crystal, method, remark, threshold shift [V]
"a-SiO2/(Eu,Pr)Ox/a-HfO2 (Eu:Pr = 50:50 in the interlayer)", ML-r²SCAN, a learned potential made the glass; this method failed a lab check; the HfO2 is largely crystalline, -0.529
"(Be,Nb)Ox-inserted amorphous SiO2/HfO2 at a cation dose of 3.6×10¹⁴ cm⁻² (50% Be, 50% Nb)", ML-r²SCAN, a learned potential made the glass; this method failed a lab check; the HfO2 is largely crystalline, -0.029
"a-SiO2/(Sb,Ra)Ox/a-HfO2 (Sb:Ra = 50:50 in the interlayer)", ML-r²SCAN, a learned potential made the glass; this method failed a lab check; the HfO2 is largely crystalline, -0.986
"a-SiO2/(Ag,W)Ox/a-HfO2 (Ag:W = 75:25 in the interlayer)", ML-r²SCAN, a learned potential made the glass; this method failed a lab check; the HfO2 is largely crystalline, -0.866
"a-SiO2/(La,Be)Ox/a-HfO2 (La:Be = 75:25 in the interlayer)", ML-r²SCAN, a learned potential made the glass; this method failed a lab check; the HfO2 is largely crystalline, -0.515
"a-SiO2/(Mg,Po)Ox/a-HfO2 (Mg:Po = 75:25 in the interlayer)", ML-r²SCAN, a learned potential made the glass; this method failed a lab check; the HfO2 is largely crystalline, -0.640
"a-SiO2/(Tm,Tc)Ox/a-HfO2 (Tm:Tc = 50:50 in the interlayer)", ML-r²SCAN, a learned potential made the glass; this method failed a lab check; the HfO2 is largely crystalline, -0.205
amorphous SiO2/HfO2 with a dipole layer of B oxide (3.6×10¹⁴ cations/cm²), ML-r²SCAN, a learned potential made the glass; this method failed a lab check; the HfO2 is largely crystalline, -0.140
"a-SiO2/(Tb,Ca)Ox/a-HfO2 (Tb:Ca = 75:25 in the interlayer)", ML-r²SCAN, a learned potential made the glass; this method failed a lab check; the HfO2 is largely crystalline, -0.559
"a-SiO2/(Nd,Ta)Ox/a-HfO2 (Nd:Ta = 50:50 in the interlayer)", ML-r²SCAN, a learned potential made the glass; this method failed a lab check; the HfO2 is largely crystalline, -0.300
"a-SiO2/(W,Tc)Ox/a-HfO2 (W:Tc = 75:25 in the interlayer)", ML-r²SCAN, a learned potential made the glass; this method failed a lab check; the HfO2 is largely crystalline, -0.220
"a-SiO2/(Sc,Lu)Ox/a-HfO2 (Sc:Lu = 75:25 in the interlayer)", ML-r²SCAN, a learned potential made the glass; this method failed a lab check; the HfO2 is largely crystalline, -0.145
"a-SiO2/(Sn,Ce)Ox/a-HfO2 (Sn:Ce = 75:25 in the interlayer)", ML-r²SCAN, a learned potential made the glass; this method failed a lab check; the HfO2 is largely crystalline, -0.168
amorphous SiO2/HfO2 with an oxide layer of 75% P and 25% Ta, ML-r²SCAN, a learned potential made the glass; this method failed a lab check; the HfO2 is largely crystalline, -0.524
"a-SiO2/(Gd,Y)Ox/a-HfO2 (Gd:Y = 75:25 in the interlayer)", ML-r²SCAN, a learned potential made the glass; this method failed a lab check; the HfO2 is largely crystalline, -0.439
"a-SiO2/(Ag,Zr)Ox/a-HfO2 (Ag:Zr = 50:50 in the interlayer)", ML-r²SCAN, a learned potential made the glass; this method failed a lab check; the HfO2 is largely crystalline, -0.677